Estimated by a model fitted to DFT

We ran ML-estimated r2SCAN+rVV10 on an AlNbO4(001) (C2/m)/Bi2O2S(110) (Pnnm) stack and found that its W_sep is 0.94 J m-2. When a SrRuO3(010) (Pnma)/HoS(100) (Fm-3m) stack is calculated with ML-estimated r2SCAN+rVV10, the W_sep is 4.39 J m-2. We ran ML-estimated r2SCAN+rVV10 on a Ru7B3(10-10) (P6_3mc)/SrCaSi(100) (Pnma) stack (remark: this method failed a lab check: work of separation) and found that its W_sep is 2.61 J m-2. When Cmcm V2B3(010) on Pm-3m BaZrO3(100) is calculated with ML-estimated r2SCAN+rVV10 (remark: this method failed a lab check: work of separation), the W_sep is 3.9 J m-2. We ran ML-estimated r2SCAN+rVV10 on a PtIn2(110) (Fm-3m)/ZrSiS(001) (P4/nmm) stack and found that its W_sep is 0.71 J m-2. When a Fe3Si(100) (Fm-3m)/NiAl(110) (Pm-3m) stack is calculated with ML-estimated r2SCAN+rVV10, the W_sep is 3.47 J m-2. We ran ML-estimated r2SCAN+rVV10 on a LaRu2(110) (Fd-3m)/Ti2AlN(0001) (P6_3/mmc) stack and found that its W_sep is 4.5 J m-2. We ran ML-estimated r2SCAN+rVV10 on a Nb2AlC(10-10) (P6_3/mmc)/NiB(010) (Cmcm) stack and found that its W_sep is 2.74 J m-2.